ML estimates for materials that may not exist:

BaSrGeS3F2 (space group Pnma) / ML-r2SCAN meta-GGA (remark: without LO-TO splitting) / highest-frequency Γ mode without LO–TO splitting 470 cm^-1
ZnSTe (81.25% Te)/Cd0.25Mg0.75S0.3125Se0.6875 heterostructure, (001) orientation, at the in-plane lattice constant of InP / ML-HSE06+SOC (remark: this method failed a lab check) / conduction band offset ΔE_c (positive if lower in ZnS0.1875Te0.8125) -0.4 eV